amorphous Si54Y35Fe11 oxynitride with 48% N was studied in ML-r²SCAN+rVV10 (remark: a learned potential made the glass), where its formation energy equals -2.30 eV per atom.
AgCu₂InTi₈N₄ (space group P-6m2, No. 187) was studied in ML-r2SCAN, where its bare plasma frequency ωpl equals 2.77 eV.
MnAlGaSi₂Ni (space group Pmma, No. 51) was studied in ML-r2SCAN, where its predicted band-gap energy equals 0.00 eV.
A (111) slab of silver aluminum zirconium selenide (AgAlZrSe₄) (space group P4₁22, No. 91) was studied in ML-r2SCAN, where its surface energy σ equals 0.43 J/m².